Machine-learning estimates, not calculations

Compound, Symmetry, Case, Method, Result
GaAs, -, Ni–Zn complex (Ni_i–Zn_Ga), ML-estimated HSE06, binding energy (positive if they attract) (Zn_Ga(-1) + Ni_i(+1) → Zn_Ga–Ni_i(0)) 0.5 eV
4H-SiC, P63mc, Co–Ta complex (Co_i–Ta_Si), estimated HSE06, binding energy (positive if they attract) (Ta_Si(-1) + Co_i(0) → Ta_Si–Co_i(-1)) 1.08 eV
MgO, Fm-3m, C on O's site next to interstitial Li, ML-estimated HSE06, binding energy (positive if they attract) (C_O(-1) + Li_i(+1) → C_O–Li_i(0)) 0.94 eV
wurtzite BeO, P63mc, Cr–Sb complex (Cr_i–Sb_Be), surrogate HSE06, binding energy (positive if they attract) (between neutral defects) 2.27 eV
tungstenite (WS2), P63/mmc, Ni–Na complex (Ni_i–Na_W), ML-predicted HSE06, binding energy (positive if they attract) (Na_W(-2) + Ni_i(0) → Na_W–Ni_i(-2)) 1.44 eV
Si, -, O–Cu complex (O_i–Cu_i), ML-estimated HSE06, binding energy (positive if they attract) (between neutral defects) 0.24 eV
α-quartz GeO2, P3121, Si on O's site next to interstitial Cu, ML-predicted HSE06, binding energy (positive if they attract) (between neutral defects) 3.15 eV
rutile (TiO2), -, Ni–Ga complex (Ni_i–Ga_Ti), ML-predicted HSE06, binding energy (positive if they attract) (Ga_Ti(-1) + Ni_i(0) → Ga_Ti–Ni_i(-1)) 0.28 eV
monoclinic HfO2, P21/c, N–Fe complex (N_i–Fe_i), ML-predicted HSE06, binding energy (positive if they attract) (Fe_i(0) + N_i(-1) → Fe_i–N_i(-1)) 1.17 eV
HfZrO4, Pc, "Fe on Zr's site next to Sc on Hf's site, an ordered alloy", estimated HSE06, binding energy (positive if they attract) (Fermi level at mid-gap) -0.09 eV
low quartz (SiO2), -, complex formed by a vanadium interstitial defect and a Cu interstitial defect, ML-estimated HSE06, binding energy (positive if they attract) (Cu_i(+1) + vanadium_i(+1) → Cu_i–vanadium_i(+2)) -0.69 eV
GaP, -, Ga–B complex (Ga_P–B_Ga), ML-predicted HSE06, binding energy (positive if they attract) (B_Ga(0) + Ga_P(+1) → B_Ga–Ga_P(+1)) 0.73 eV
InGaZnO4, P2/m, "Ba on Ga's site next to interstitial O, an ordered alloy", estimated HSE06, binding energy (positive if they attract) (Fermi level at the conduction band's bottom) -0.03 eV
GaN, -, Cl–Al complex (Cl_N–Al_Ga), surrogate HSE06, binding energy (positive if they attract) (Al_Ga(0) + Cl_N(0) → Al_Ga–Cl_N(0)) 0.15 eV
zinc-blende SiGe, -, "Mn–B complex (Mn_i–B_Si), compositionally ordered alloy", ML-estimated HSE06, binding energy (positive if they attract) (B_Si(-1) + Mn_i(+2) → B_Si–Mn_i(+1)) 0.93 eV
orthorhombic Si2N2O, Cmc21, Sn–F complex (Sn_Si–F_O), surrogate HSE06, binding energy (positive if they attract) (Fermi level at the conduction band's bottom) 0.16 eV
zinc-blende InP, F-43m, Ca on In's site next to P on In's site, ML-predicted HSE06, binding energy (positive if they attract) (Ca_In(-1) + P_In(+2) → Ca_In–P_In(+1)) 0.77 eV
GaSb, -, Zr–Te complex (Zr_Ga–Te_Sb), ML-estimated HSE06, binding energy (positive if they attract) (Te_Sb(+1) + Zr_Ga(+1) + 2 e⁻ → Te_Sb–Zr_Ga(0)) 0.21 eV
diamond-cubic Ge, Fd-3m, "interstitial Li next to interstitial vanadium (V, which isn't a vacancy)", ML-estimated HSE06, binding energy (positive if they attract) (between neutral defects) 0.51 eV
ZrSiO4, I41/amd, Na on Si's site next to P on Si's site, surrogate HSE06, binding energy (positive if they attract) (Na_Si(-2) + P_Si(+1) → Na_Si–P_Si(-1)) 0.91 eV
zircon-type HfSiO4, -, N–As complex (N_O–As_O), ML-predicted HSE06, binding energy (positive if they attract) (Fermi level at the valence band's top) -2.72 eV
alpha-SnO, P4/nmm, Li–F complex (Li_i–F_O), ML-predicted HSE06, binding energy (positive if they attract) (F_O(+1) + Li_i(+1) → F_O–Li_i(+2)) -0.18 eV
ceria (CeO2), Fm-3m, Mg on Ce's site next to Ti on Ce's site, ML-HSE06, binding energy (positive if they attract) (Mg_Ce(+1) + Ti_Ce(+1) → Mg_Ce–Ti_Ce(+2)) 0.72 eV
molybdenite (MoS2), P63/mmc, In–Al complex (In_Mo–Al_Mo), ML-HSE06, binding energy (positive if they attract) (Fermi level at the conduction band's bottom) -1.64 eV